{"compound": "Tl₅P₂IO₂F₁₈", "space_group": "C2/m, monoclinic", "method": "ML-r²SCAN with spin–orbit coupling", "spin-splitting parameter α of the conduction band [eV Å]": 0.0000}
{"compound": "C₂₁Na₁₃As₃O₂", "space_group": "P1̄, triclinic", "method": "ML-r²SCAN with spin–orbit coupling", "spin-splitting parameter α of the conduction band [eV Å]": 0.0000}
{"compound": "BaMgGe2S6", "space_group": "C2/c", "method": "ML-r²SCAN with spin–orbit coupling", "spin-splitting parameter α of the conduction band [eV Å]": 0.0000}
{"compound": "Li₆H₅F", "space_group": "C2/m, monoclinic", "method": "ML-r²SCAN with spin–orbit coupling", "spin-splitting parameter α of the conduction band [eV Å]": 0.0000}